# Properties predicted by machine learning (not calculations)

LiSr2CO4F in P-1 / ML-DFT (r2SCAN) (remark: without LO-TO splitting) / highest Γ-point phonon frequency: 1515 cm-1